These notes report only estimates from a machine-learned model of what the named methods would give, not calculations or measurements. Some random noise has been added.

If ML-r2SCAN is used for Al on the Si sublattice at the boundary between Si(001) and a film of TiAl3 (remark: an idealized interface), the resulting interfacial segregation energy is -1.32 eV.
The short answer is that the ML-r2SCAN+rVV10 relaxed adhesion energy (work per area to split the interface, minimized over which surface keeps the impurity) for a layer of Ir(001) on a substrate of RuB2(110) (ruthenium diboride structure) with H at 1/3 monolayer coverage sandwiched between them (remark: this method has passed no lab check, and failed one on pairs that react) is about 4.23 J/m2.
The ML-HSE06 prediction for the neutral-interstitial binding energy of the complex formed when Mo at an interstitial site joins a monovacancy with one Te substituted in its first shell in silicon is 3.30 eV.
What does ML-r2SCAN give for the relaxed separation work (lower of the values for leaving the impurity on the film or on the substrate) of a layer of Cu(111) on a substrate of BaO-ended cubic perovskite-type BaZrO3(001) with 7.6 atoms/nm² of F sandwiched between them (remark: not checked against measurements)? 1.0 J/m2.
The short answer is that the ML-HSE06 neutral-pair binding energy (positive when the pair is more stable than its separate neutral parts) for Be substituting for Ge with an extra F atom between lattice sites as its nearest neighbour in SiGe (F-43m) is 1.93 eV.
Question: For the Mn interstitial with a single Ge atom replacing B as its nearest neighbour in zinc-blende BAs, what is the pair binding energy (neutral charge states, negative if unbound) in ML-HSE06? Answer: 0.1 eV.
Within ML-HSE06, the pair dissociation energy (energy needed to split the neutral pair into isolated neutral defects) for a defect pair in SiGe with the Ru interstitial next to one Pd atom in an interstitial position comes to 0.65 eV.
Evaluating the sequential binding energy (energy with which the preformed neutral cluster holds one further neutral interstitial) for one Ti atom in an interstitial position added to the GaV complex in Si with ML-HSE06 gives 2.7 eV.
The table lists the ML-HSE06 defect-pair binding energy (all species neutral, positive for attraction) for SiGe (F-43m) containing an interstitial N atom and F at a site normally held by Ge as nearest neighbours as 3.6 eV.
